Estimated by a model fitted to DFT

Q: What does ML-HSE06 give for interstitial C next to interstitial Ni in monoclinic HfO2 (P21/c)?
A: The Eb (energy cost of separating the pair) for (Cᵢ-Niᵢ)⁴⁻ formed from Cᵢ³⁻ + Niᵢ⁻ is 0.94 eV.

Task: estimate the ML-estimated HSE06 result for a N dopant on an As site next to a Ge dopant on a Ga site in zinc-blende gallium(III) arsenide (remark: shallow levels aren't counted).
Answer: trap level Et − Ev (+/0) 1.09 eV

Q: What does estimated HSE06 give for Lu on Si's site next to interstitial Cu in α-quartz SiO2 (P3221)?
A: The Eb (energy cost of separating the pair) for (Lu_Si-Cuᵢ)²⁺ formed from Lu_Si⁰ + Cuᵢ²⁺ is 1.15 eV.

Q: What does estimated HSE06 give for an interstitial H atom next to an interstitial Be atom in hexagonal gallium(III) nitride (remark: shallow levels aren't counted)?
A: The trap level Et − Ev (3+/+) is 1.44 eV.

Task: estimate the ML-predicted HSE06 result for an interstitial Cr atom next to a W dopant on a Ga site in monoclinic gallia.
Answer: Eb (energy cost of separating the pair) for (W_Ga-Crᵢ)⁰ formed from W_Ga⁰ + Crᵢ⁰ 0.65 eV

Q: What does ML-HSE06 give for Asᵢ migration in 3C-carborundum (charge state -1)?
A: The migration barrier is 1.95 eV.

Q: What does ML-HSE06 give for P on Al's site next to a vacancy of Al in alpha-Al2O3 (R-3c)?
A: The Eb (energy cost of separating the pair) for (P_Al-Vac_Al)⁻ formed from P_Al²⁺ + Vac_Al³⁻ is 3.04 eV.

Task: estimate the estimated HSE06 result for a vacant O site next to an I dopant on an O site in monoclinic zirconium oxide.
Answer: Eb (energy cost of separating the pair) for Fermi energy at mid-gap 0.85 eV